Estimated by a model fitted to DFT

crystal & symmetry & system & method & migration barrier [eV] \\
\hline
InP & F-43m, No. 216 & interstitial zirconium ($\mathrm{Zr_{i}}$) diffusion, zinc-blende, charge state +1 & ML-predicted DFT (r2SCAN) & 1.65 \\
LiTaO$_{3}$ & R3c, No. 161 & interstitial sulfur ($\mathrm{S_{i}}$) diffusion, rhombohedral, charge state -2 & ML-estimated DFT (r2SCAN) & 1.38 \\
TiO$_{2}$ & I4$_{1}$/amd, No. 141 & titanium-vacancy-assisted migration of titanium-site iron, anatase, charge state -3 & estimated hybrid DFT (HSE06) & 2.25 \\
WSe$_{2}$ & P6$_{3}$/mmc, No. 194 & interstitial copper ($\mathrm{Cu_{i}}$) diffusion, bulk 2H, charge state +1 & ML-predicted DFT (r2SCAN) & 0.61 \\